Approximate values from a learned model for real and hypothetical materials (not first-principles results):

ML-r²SCAN+rVV10 predicts that the neutral point defect Vac(B) in CuB2P5 (#121) has a change in net magnetic moment per vacancy of 0.328 μB.
ML-DFT (r2SCAN) gives Ca3Ga3Sn3Sb3Rh4 (Cmcm) an ε2^inter(0.5 eV) of 52.